Machine-learning estimates, not calculations

Crystal, Space group, System, Method, Remark, Result
bixbyite In₂O₃, No. 206, "diffusion of the Cl_O-V_O complex, 1+ charge state", ML-HSE06 hybrid DFT, -, migration barrier 2.75 eV
hexagonal GaN, -, gallium-nitrogen pair (Ga_N–Nᵢ), ML-HSE06 hybrid DFT, -, pair binding energy for neutral pair from neutral constituents (energy cost of separating the pair) 2.04 eV
hexagonal La₂O₃, No. 164, barium-magnesium pair (Ba_La–Mg_La), surrogate HSE06 hybrid DFT, -, pair binding energy for neutral pair from neutral constituents (energy cost of separating the pair) 0.89 eV
4H-SiC, No. 186, "migration of the tantalum interstitial, 3+ charge state", ML-predicted r2SCAN meta-GGA, -, migration barrier 2.02 eV
corundum Al₂O₃, No. 167, "diffusion of the Fe_Al-V_Al complex, 4- charge state", ML-estimated r2SCAN meta-GGA, -, migration barrier 2.36 eV
baddeleyite-type HfO₂, -, vacancy-iron pair (V_Hf–Feᵢ), ML-HSE06 hybrid DFT, -, pair binding energy for Fermi level at the host's own trapped hole's level (energy cost of separating the pair) 1.27 eV
rock-salt MgO, -, tellurium-chlorine pair (Te_O–Clᵢ), ML-predicted HSE06 hybrid DFT, shallow levels aren't counted, (2+/+) CTL above the VBM 1.24 eV
wurtzite ZnO, P63mc, Ti on Zn's site next to interstitial H, estimated HSE06 hybrid DFT, shallow levels aren't counted, (2+/+) CTL above the VBM 2.29 eV